| Compound | Space group | Functional | Result |
|---|---|---|---|
| Mg4Ir3Lu | I4/mmm | ML-DFT (r2SCAN) | reflectivity at 650 nm 63.3 % |
| CaYAlHfO6 | P-1 | ML-DFT (r2SCAN) | reflectance R (hν < Eg) 0.109 |
| CuWMoO6 | Pc | ML-r2SCAN+U and HSE06 | electronic polarizability 16.8 Å³ per formula unit |
| Sr2Ca13Zr4Mn | Cmcm, orthorhombic | ML-DFT (r2SCAN) | density of states at the Fermi level 0.76 per eV per atom |
| Ba28Sr4Ag7Ru4Au | P4/mmm, tetragonal | ML-r2SCAN+rVV10 | vl 2.37 km/s |
| Rb2ScNpTe4 | P21/c | ML-r2SCAN, of the electrons alone, at long wavelengths | refractive index 2.63 |
| Pr2Zn3Si3 | Pmmm, orthorhombic | ML-DFT (r2SCAN) | Pugh's ductility index (B/G) 1.57 |
| Cs(SbF4)2 | R-3m, rhombohedral | ML-r2SCAN shifted to the HSE06 gap | absorption threshold for vertical transitions at α = 1 μm⁻¹ 3.47 eV |
| Li2BaCaBi2 | P-3m1, trigonal | ML-r2SCAN+rVV10 | hole effective mass along [001] 0.105 m_0 |
| Ba4Au3Br | Cmmm | ML-DFT (r2SCAN) | reflectivity at 633 nm 58.0 % |
| Sc12Ti2Al9Fe3Pt | C2, monoclinic | ML-DFT (r2SCAN) | spin polarization at the Fermi level -2 % |
| BaMg2AuSi | I4mm | ML-DFT (r2SCAN) | volume-specific absorption cross-section σ_abs/V of a small sphere in H₂O (400–700 nm) 16.4 μm²/μm³ |